| crystal | symmetry | case | method | remark | result |
|---|---|---|---|---|---|
| In0.75Ga0.25As0.8125Sb0.1875/AlAs0.0625Sb0.9375 on GaSb(110) | - | - | ML-HSE06 + SOC | this method failed a lab check | CBO (AlAs0.0625Sb0.9375 − In0.75Ga0.25As0.8125Sb0.1875) 1.37 eV |
| amorphous Si43Al23Sc23Y11 oxynitride with 12% N | - | - | ML-DFT (r2SCAN) | a learned potential made the glass | predicted bandgap with tail states 3.66 eV |
| a-Al–Si–O–N (38.4 at.% Al, 5.2 at.% Si, 33.3 at.% O and 23.1 at.% N) | - | - | ML-r²SCAN with HSE06's shift | a learned potential made the glass; this method failed a lab check | predicted Tauc bandgap Eg 4.57 eV |
| Li2BeSiS4 | I-4 | - | ML-DFT (r2SCAN) | - | electron effective mass m* 0.55 m_0 |
| Ba2NdAlO5 | P2_1 | diffusion of interstitial Nd, ion charge: 1, path: the easiest | ML-r²SCAN on a learned potential's paths | - | migration barrier 0.86 eV |
| a-InSeS (atomic ratio In:Se:S = 18:48:34) | - | - | ML-DFT (r2SCAN) | a learned potential made the glass | dielectric constant κ (static) 12.5 |
| Y3Ta6PtRh2O18 | P2_1 | - | ML-hybrid DFT (HSE06) | - | predicted band-gap energy 0.61 eV |
| Ba3La3Nb6Fe2 | P-1 | - | ML-DFT (r2SCAN) | - | formation enthalpy 0.19 eV atom⁻¹ |
| HfSrSb (001) | P4/nmm | - | ML-DFT (r2SCAN) | - | surface energy per unit area 0.35 J m⁻² |
| Cd3BeSe4 | P-43m | - | ML-DFT (r2SCAN) | - | isotopically pure average lattice thermal conductivity at 300 K (r2SCAN, BTE) 5.5 W/(m K) |
| Sb(01-12)/1L-MoS2 contact | - | - | ML-r²SCAN+rVV10 | - | unrelaxed work of adhesion 0.36 J m⁻² |
| interface of InxGa1−xAs (x = 0.4375) with InAs1−xPx (x = 0.1875), coherently strained to (001)-oriented InP | - | - | ML-HSE06 + SOC | this method failed a lab check | VBO (In0.4375Ga0.5625As − InAs0.8125P0.1875) -0.03 eV |
| CoAl8O6 (10-11) | P-3m1 | - | ML-DFT (r2SCAN) | - | E_vac − EF 4.02 eV |
| Zr7Ag (100) | Fm-3m | - | ML-DFT (r2SCAN) | - | E_vac − EF 3.48 eV |
| amorphous Te9Ge23Se68 | - | - | an ML model of a learned potential | - | volumetric mass density 4.10 g/cc |
| MgZnPt3 (11-20) | P3m1 | - | ML-RPBE | - | ΔE_H (RPBE) -0.48 eV |
| 1L-WS2 covered by a-Sc0.5Zn0.5O1.71N0.19 | - | - | ML-r²SCAN with hybrid band edges | a learned potential made the glass; this method failed a lab check | ΔEc (Sc0.5Zn0.5O1.71N0.19 relative to WS2) 1.58 eV |
| Ti3Zr on amorphous Al2O3 with 4.5 O/nm² between them | - | - | ML-DFT (r2SCAN) | a learned potential made the glass | unrelaxed W_sep 2.97 J m⁻² |
| amorphous Ge58La23As19 | - | - | ML-DFT (r2SCAN) | a learned potential made the glass | dielectric constant κ (static) 23.8 |
| CuIn12Si16P3 | P1 | interstitial H | an ML model of the study of a defect (r²SCAN, against HSE06's band edges) | further charges may be stable | mid-gap defect formation energy in the most favourable chemical-potential limit 0.93 eV |
| SrCaZnP2 | Cmc2_1 | Tm replacing Ca (Tm_Ca), growth conditions most conducive to defect formation | ML-r²SCAN with HSE06 band edges | further charges may be stable | formation energy for EF in the middle of the band gap 0.29 eV |
| a-Si–Sr–La–O (15.8 at.% Si, 13 at.% Sr, 10.7 at.% La and 60.6 at.% O) | - | - | ML-DFT (r2SCAN) | a learned potential made the glass | form. energy -3.32 eV atom⁻¹ |
| P21/m TaSe3(001) on P42/mnm SnO2(110) | - | - | ML-r²SCAN+rVV10 with HSE06 band edges | this method failed a lab check | electron injection barrier -0.21 eV |
| PtMo on amorphous HfO2 | - | - | ML-DFT (r2SCAN) | a learned potential made the glass | unrelaxed W_sep 2.49 J m⁻² |